Estimates for ideal, clean interfaces

Task: estimate the estimated r²SCAN+rVV10 result for fluorite-structured CeO2(111) with a Cu(001) overlayer (remark: this method failed a lab check: a work of adhesion's change between two substrates).
Answer: separation work 1.46 J/m2